Machine-learning estimates, not calculations

[surrogate r²SCAN+rVV10] B20 PdGa (111)/β-W (100): work of separation (WoS) = 4.37 J m-2
[surrogate r²SCAN+rVV10] orthorhombic CoB (001)/cubic KCl (100) (remark: this method failed a lab check: work of separation): work of separation (WoS) = 0.53 J m-2
[surrogate r²SCAN+rVV10] P6/mmm NbB2(10-11) on P63/mmc Lu(10-10): work of separation (WoS) = 3.42 J m-2
[surrogate r²SCAN+rVV10] Pm-3m ThRh3(100) on Fm-3m Pd(100): work of separation (WoS) = 4 J m-2
[surrogate r²SCAN+rVV10] P42/mcm AgTaF6(001) on Fm-3m LiCl(100): work of separation (WoS) = 0.51 J m-2
[surrogate r²SCAN+rVV10] orthorhombic YGe (001)/CsCl-type NdHg (110): work of separation (WoS) = 1.76 J m-2
[surrogate r²SCAN+rVV10] tetragonal Zr₂Si (101)/trigonal ZrSe₂ (0001) (remark: this method failed a lab check: work of separation): work of separation (WoS) = 1.49 J m-2
[surrogate r²SCAN+rVV10] L12 VIr₃ (111)/L12 NbIr₃ (100): work of separation (WoS) = 5.75 J m-2
[surrogate r²SCAN+rVV10] cubic HfN (100)/anti-ThCr2Si2-type Gd₂BiO₂ (103): work of separation (WoS) = 1.83 J m-2
[surrogate r²SCAN+rVV10] rhombohedral B₁₃C₂ (011̄2)/cubic ScAl₃ (111): work of separation (WoS) = 3.66 J m-2
[surrogate r²SCAN+rVV10] P41212 MgAs4(100) on Fm-3m Rb2Se(110): work of separation (WoS) = 0.73 J m-2
[surrogate r²SCAN+rVV10] palmierite-type Ba₃V₂O₈ (011̄2)/rock-salt KF (100): work of separation (WoS) = 0.4 J m-2
[surrogate r²SCAN+rVV10] rhombohedral RbTbSe₂ (101̄4)/rhombohedral RbSmSe₂ (101̄4): work of separation (WoS) = 1.05 J m-2
[surrogate r²SCAN+rVV10] tetragonal BaAu₂O₄ (100)/monoclinic HfO₂ (101̄): work of separation (WoS) = 2.26 J m-2
[surrogate r²SCAN+rVV10] cubic LaSb (100)/orthorhombic IrSi (101): work of separation (WoS) = 1.71 J m-2
[surrogate r²SCAN+rVV10] rhombohedral CuGaO₂ (011̄2)/tetragonal PrOBr (001): work of separation (WoS) = 0.38 J m-2